Predictions of a model fitted to DFT for known or invented materials:

formula  space group  functional  shear modulus [GPa]
Y$_3$Ge$_2$N$_6$  R$\bar{3}$m  ML-DFT (r2SCAN)  64
magnesium molybdenum oxide (MgMo$_2$O$_4$)  Pnma  ML-r2SCAN+U  62
Pr$_5$As$_2$O$_{10}$Br  C222$_1$  ML-r2SCAN+rVV10  42
ZnCoAgIr$_2$Au$_3$  P2$_1$/c  ML-DFT (r2SCAN)  46
C8H10CuN4O6  P-1  ML-DFT (r2SCAN)  9
NaCuF3  Pnma  ML-r2SCAN+U  30
niobium vanadium carbide (Nb$_7$VC$_8$)  Fm$\bar{3}$m  ML-DFT-PBEsol  215
Y$_4$V$_2$Mo$_6$CN$_3$  P3  ML-DFT (r2SCAN)  90
GaAs$_4$PPd$_{16}$  C2/m  ML-DFT (r2SCAN)  35
AlZn6CoNi  I4/mmm  ML-DFT (r2SCAN)  53
barium silver arsenide (BaAgAs)  P6$_3$/mmc  ML-DFT (r2SCAN)  33
K$_3$AlAs$_3$O$_9$N  P2$_1$3  ML-DFT (r2SCAN)  25
ErGa$_2$H$_2$I$_2$  P$\bar{1}$  ML-r2SCAN+D4  9
intermetallic TbHfAl$_3$Fe  Fmmm  ML-DFT (r2SCAN)  65
lithium gadolinium chloride (Li$_3$GdCl$_6$)  C2  ML-r2SCAN+rVV10  13
PbNi2SnO6  R3  ML-r2SCAN+U  75